# Values estimated by a neural network for materials that may not exist (not first-principles results)

Ga1 In1 Te3 (Cmc21, #36)
functional: ML-r2SCAN and r2SCAN+rVV10
ε_∞: 10

Ga1 O3 Ta1 (Fd-3m, #227)
functional: ML-DFT-r2SCAN
estimated E_g: 0.4 eV

MgRuIr4Y2 (P-421m)
functional: ML-DFT-r2SCAN
formation enthalpy: -0.5 eV per atom

Ba3 P4 Sb2 (10-2) surface (P21/c, #14)
functional: ML-DFT-r2SCAN
IP: 3.5 eV

NbRh in contact with SiGe(110)
functional: ML-r2SCAN with HSE06 band edges
remark: this method failed a lab check
electron barrier height: 0.7 eV

film of Ni(001) on LaGaO3(100)
functional: ML-r2SCAN+rVV10 with HSE06 band edges
electron barrier height: 2.0 eV

AgTaO3–PbTiO3 heterointerface, (001) orientation, at the in-plane lattice constant of BiScO3
functional: an ML model of a dielectric-dependent hybrid with spin–orbit coupling
remark: this method failed a lab check
CBO (PbTiO3 relative to AgTaO3): -0.4 eV

As5 Ba2 Cu4 Ru2 (107) surface (I4/mmm, #139)
functional: ML-DFT-r2SCAN
surface energy γ: 0.8 J/m²

Al1 Ca2 Sb1 Se5 (Cmc21, #36)
functional: ML-r2SCAN+rVV10
remark: without LO-TO splitting
highest-frequency Γ mode without LO–TO splitting: 414 cm⁻¹

TaSiOxNy glass (Ta:Si = 61:39, O:N = 53:47)
functional: ML-r2SCAN+rVV10
remark: a learned potential made the glass
formation energy: -2.1 eV per atom

B14 La7 Mg2 N2 Rh14 Sr1 (I4/mmm, #139)
functional: ML-DFT-r2SCAN
remark: without LO-TO splitting
highest-frequency Γ mode without LO–TO splitting: 879 cm⁻¹

Al4 Ba1 Pd1 Pt2 (Imm2, #44)
functional: ML-DFT-r2SCAN
plasma frequency ω_p: 4.6 eV

In2 Ni1 Se4 (P-3m1, #164)
functional: ML-r2SCAN+rVV10
r2SCAN-BTE orientationally averaged lattice thermal conductivity at 300 K in the isotopically pure limit: 6 W/m-K

Ag3 Al1 In1 Sn2 W3 (P-6m2, #187)
functional: ML-DFT-r2SCAN
ρ(300 K): 25 μΩ-cm

K2 Mg1 S4 Si1 (P4/nbm, #125), S vacancy
functional: ML-DFT-HSE06
remark: further charges may be stable
(0/-1) acceptor level above the valence band: 4.1 eV

CsMoReO7 (Cmc21), (111) surface
functional: ML-r2SCAN+U
surface energy γ: 0.2 J/m²

Ag1 Bi1 O1 Se1 (P4/nmm, #129)
functional: ML-DFT-HSE06
ε_∞: 10

B1 Hf2 Si2 Y2 (C2/m, #12)
functional: ML-DFT-r2SCAN
formation enthalpy: -0.7 eV per atom

B1 In2 Na1 (221) surface (P4/mmm, #123)
functional: ML-DFT-PBEsol
work function: 3.3 eV

amorphous HfO2 with an In3Ca metal gate, with 2 interfacial O atoms per nm²
functional: ML-DFT-r2SCAN
remark: a learned potential made the glass; this method failed a lab check
metal gate effective work function: 3.8 eV

Li2 O4 Te1 (Pbcn, #60), neutral O vacancy, oxygen chemical potential at its upper limit
functional: ML-r2SCAN+rVV10
formation energy: 2.2 eV

Be1 Cs6 F15 In1 Rb4 (P21/m, #11)
functional: ML-DFT-r2SCAN
effective mass of a hole (m*_h): 18 mₑ

V2 W3 (011) surface (P-1, #2)
functional: ML-DFT-r2SCAN
work function: 4.0 eV

Fm-3m ZrN(100) on Fd-3m Lu2Ti2O7(100)
functional: ML-r2SCAN+rVV10 with HSE06 band edges
remark: this method failed a lab check
electron barrier height: 0.5 eV